{"formula": "Zr3Ir2PdAl3", "sg": "P-62m", "xc": "ML-r2SCAN", "plasma energy [eV]": 3.55}
{"formula": "Ga1 Sn1 Y2", "sg": "Fm-3m", "xc": "ML-r2SCAN", "plasma energy [eV]": 4.46}
{"formula": "La3 Sb2", "sg": "R-3", "xc": "ML-r2SCAN", "ħω_p (r²SCAN) [eV]": 1.69}
{"formula": "Au6 Ba24 Bi3 Nb6 W2", "sg": "Cm", "xc": "ML-r2SCAN", "plasma energy [eV]": 1.04}
{"formula": "As2 Ca1 Pt1", "sg": "Cmcm", "xc": "ML-r2SCAN", "plasma energy [eV]": 4.40}
{"formula": "Ca2ZnAg12Ge", "sg": "Pmm2", "xc": "ML-r2SCAN", "plasma energy [eV]": 4.79}
{"formula": "Cr1 Hf4", "sg": "I4/m", "xc": "ML-r2SCAN", "plasma energy [eV]": 3.08}
{"formula": "Co2 Sc1 Ti3", "sg": "Cmmm", "xc": "ML-r2SCAN", "plasma energy [eV]": 2.92}
{"formula": "Ir2 Pt1 Rh8", "sg": "C2/m", "xc": "ML-r2SCAN", "plasma energy [eV]": 7.20}
{"formula": "Al6 Ba4 Sr1", "sg": "P-6m2", "xc": "ML-r2SCAN", "plasma energy [eV]": 2.16}
{"formula": "Cr1 Nb1 V1", "sg": "Amm2", "xc": "ML-r2SCAN", "plasma energy [eV]": 2.63}
{"formula": "Cl10 In6 Ir1", "sg": "P-1", "xc": "ML-r2SCAN+rVV10", "plasma energy [eV]": 0.97}
{"formula": "As6 Sn5", "sg": "C2/m", "xc": "ML-r2SCAN", "plasma energy [eV]": 5.83}
{"formula": "Al2 B7 Co6 Fe3", "sg": "Pm-3m", "xc": "ML-r2SCAN", "plasma energy [eV]": 2.49}
{"formula": "Ag2 Ni4 Pd3 Rh30 Zn6", "sg": "Pm", "xc": "ML-r2SCAN", "plasma energy [eV]": 3.29}
{"formula": "ScZnGe2", "sg": "Ama2", "xc": "ML-r2SCAN", "plasma energy [eV]": 4.88}
{"formula": "Fe10 La9 Ni18 Pd6", "sg": "C2/m", "xc": "ML-r2SCAN", "plasma energy [eV]": 2.03}
{"formula": "Fe2Co2CuAgIr4", "sg": "P3m1", "xc": "ML-r2SCAN", "plasma energy [eV]": 4.69}
{"formula": "Ca3 In1 P4 Ru1", "sg": "P-4m2", "xc": "ML-r2SCAN", "plasma energy [eV]": 2.56}
{"formula": "MnNi12Si3", "sg": "P4/mmm", "xc": "ML-r2SCAN", "plasma energy [eV]": 2.65}
{"formula": "C1 Ge2 Mn2 Ti2", "sg": "C2/m", "xc": "ML-r2SCAN", "plasma energy [eV]": 2.44}
{"formula": "La3PtSn3", "sg": "C2/m", "xc": "ML-r2SCAN", "plasma energy [eV]": 1.82}
{"formula": "C29 Sb6 Ti34 Zr2", "sg": "P4/mmm", "xc": "ML-r2SCAN", "plasma energy [eV]": 2.48}
{"formula": "Ir1 Mg1 Ru1 Sb1", "sg": "F-43m", "xc": "ML-r2SCAN", "plasma energy [eV]": 2.91}
{"formula": "Mn3Rh3S8", "sg": "R-3m", "xc": "ML-r2SCAN", "plasma energy [eV]": 1.26}
{"formula": "Co2 Mg3 Ru1", "sg": "Fd-3m", "xc": "ML-r2SCAN", "plasma energy [eV]": 2.88}
{"formula": "Sc3CoIr2Sn3", "sg": "P-62m", "xc": "ML-r2SCAN", "plasma energy [eV]": 2.96}
{"formula": "Al3Zn16Pd3", "sg": "C2", "xc": "ML-r2SCAN, from the Fermi surface", "direction-averaged plasma frequency [eV]": 4.68}
{"formula": "Au8 Ba1 In8 Sr1", "sg": "Fmm2", "xc": "ML-r2SCAN", "plasma energy [eV]": 4.06}
{"formula": "As1 Ba2 Ca4 Sc1", "sg": "P1", "xc": "ML-r2SCAN+rVV10", "plasma energy [eV]": 1.04}
{"formula": "Al8 Ba4 Ra1 Sn1 Te6", "sg": "P-4m2", "xc": "ML-r2SCAN", "plasma energy [eV]": 2.47}
{"formula": "Nb6 Ta1", "sg": "I4/mmm", "xc": "ML-r2SCAN", "plasma energy [eV]": 8.11}